Estimates from a network trained on simulations for real and hypothetical materials

Within ML-r2SCAN with HSE06 band edges, N substituting for O in BaLa2O4 in Pnma, no. 62 (in the growth that favours it most) (remark: further charges may be stable) is found to have a formation energy with Fermi level in mid gap of 1.35 eV. Within ML-r2SCAN with HSE06's shift, glassy Ge34As17Te41Se8 (remark: a learned potential made the glass; this method failed a lab check) is found to have an estimated Tauc gap of 0.58 eV. A (11-20)-oriented surface of platinum monobismuthide (PtBi) in P63/mmc, no. 194 was studied in an ML model of the study of adsorption in HSE06+D4 (starting from r2SCAN's structures), where its adsorption energy of H by HSE06+D4 equals -0.44 eV. lithium zinc antimonide (LiZnSb) in P63mc, no. 186 was studied in ML-r2SCAN and r2SCAN+rVV10, where its static dielectric constant equals 23.3. amorphous Hf0.9Si0.1O1.45N0.36 on GaN was studied in ML-r2SCAN with hybrid band edges (remark: a learned potential made the glass; this method failed a lab check), where its electron barrier equals 1.54 eV. Within ML-HSE06 with spin-orbit coupling where it matters, Ce3AsS3 in P213, no. 198 is found to have a mean electron effective mass of 4.8 electron masses. CuMoTeO6 in P3221, no. 154 was studied in ML-r2SCAN and HSE06, where its static dielectric constant equals 20.2. Within ML-r2SCAN with HSE06 band edges, CdS(10-10) covered by LaS (remark: this method failed a lab check) is found to have an electron barrier of -0.05 eV.